Values estimated by a neural network for real and hypothetical materials (not simulated directly)

Task: estimate the ML-r2SCAN result for In as a dilute alloying solute in bcc Pt.
Answer: enthalpy of dissolution of the solute from its elemental form -1.69 eV

Task: estimate the ML-r2SCAN result for Mn as a dilute alloying solute in tetragonal Rh [I4$_{1}$/amd, tetragonal].
Answer: enthalpy of dissolution of the solute from its elemental form -0.82 eV